Surrogate-model predictions

| crystal | symmetry | case | theory | migration barrier [eV] |
|---|---|---|---|---|
| tetragonal ZrO$_{2}$ | No. 137 | migration of the Sb interstitial, q=+3 | estimated hybrid DFT (HSE06) | 2.08 |
| α-quartz SiO$_{2}$ | No. 154 | vacancy-mediated N diffusion on the O sublattice, q=0 | ML-estimated DFT (r2SCAN) | 4.48 |
| 4H-SiC | No. 186 | vacancy-mediated N diffusion on the Si sublattice, q=-1 | surrogate DFT (r2SCAN) | 6.2 |